Machine-learning estimates, not calculations

c-Si, complex of O in place of one Si atom and a Pd atom occupying a Si site / ML-estimated HSE06 (remark: shallow levels aren't counted) / transition level above valence band (+2/+1) 0.09 eV
2H-MoS2 (space group P63/mmc), first-neighbour pair formed by interstitial O and O occupying one S site / surrogate HSE06 / energy lowering upon pairing, O_S(0) + O_i(0) → O_S–O_i(0) 0.44 eV